Machine-learning estimates, not calculations

- m-hafnium oxide, Y–N complex (Y_Hf–N_i): estimated HSE06 (remark: shallow levels aren't counted) charge-state transition level (+2/+1) referenced to the VBM 1.24 eV